Estimated by a model fitted to DFT

compound, functional, ideal work of separation [J m-2]
fcc Co(100)/NbP(103), ML-estimated r2SCAN+rVV10, 3.72